monoclinic Mn₃LiRb₅I₁₂ in Pm | ML-r2SCAN | bulk modulus B_0: 11 GPa
rhombohedral WCaRa₃O₆ in R-3c | ML-r2SCAN | bulk modulus B_0: 94 GPa